# Approximate values from a learned model for known or invented materials (not simulated directly)

According to ML-HSE06, a zinc substitutional on aluminum in Al7 O48 Ru1 W12 (P1) (remark: further charges may be stable) has a (0/1-) defect level above the top of the valence band of 0.65 eV.